half-Heusler YNiSb, (100) slab, from the bulk band edges | ML-DFT-HSE06 | ionisation energy: 3.70 eV
ArK8Ag2P4Au2 [P-1], (001) surface, from the bulk band edges | ML-DFT-HSE06 | ionisation energy: 2.40 eV